Predictions of a model fitted to DFT for materials that may not exist

formula; symmetry; system; theory; remark; E_vac − E_VBM [eV]
Au1 O3 Ta1(010) surface; Fmmm; -; ML-r2SCAN meta-GGA; -; 5.79
Al15 Ge1 Se26 Sn1(110) surface; Fmm2; -; ML-r2SCAN meta-GGA; -; 5.50
cubic hafnium pyrophosphate(210) surface; Pa-3; -; ML-r2SCAN meta-GGA; -; 7.64
La2AgScSe5; Cmc21; (110) surface; ML-r2SCAN+rVV10; -; 5.36
B1 Be1 C1 Ca1 N1(010) surface; Pna21; -; ML-r2SCAN meta-GGA; -; 2.45
Ir1 Li6 O22 Ta7(100) surface; C2; -; ML-r2SCAN meta-GGA; -; 4.95
ordered TlAsTe0.5S1.5(112) surface; P-1; -; ML-r2SCAN meta-GGA; -; 5.10
Gd3ReO8; C2; (20-1) surface; ML-r2SCAN meta-GGA; -; 6.17
Hg2 Mg1 Te3(110) surface; Cmc21; -; ML-r2SCAN+rVV10; -; 5.53
sodium orthosilicate (Na4SiO4); P-421c; (100) face; ML-r2SCAN meta-GGA; -; 3.99
As1 Ba1 Cu1 S3(110) surface; Pbam; -; ML-r2SCAN meta-GGA; -; 4.38
SrLaMgTaO6; P21; (100) surface; ML-r2SCAN+rVV10; -; 6.02
Pr1 Rb2 Sb1 Te4(112) surface; Pmma; -; ML-r2SCAN+rVV10; 4f levels left out; 4.38
Ac4 O7 Se1 Si2 Te2(101) surface; I41/amd; -; ML-r2SCAN meta-GGA; -; 4.67
Be1 Ga1 N4 P1 Zn1(210) surface; Pna21; -; ML-r2SCAN meta-GGA; -; 5.63
hafnium germanate (HfGeO4); I41/amd; (100) face; ML-r2SCAN+rVV10; -; 7.87